Estimated by a model fitted to DFT

baddeleyite-type HfO2, pair made of a Ti substitutional on Hf and interstitial vanadium
functional: ML-predicted HSE06
remark: shallow levels aren't counted
(4+/3+) transition level above the valence band: 0.02 eV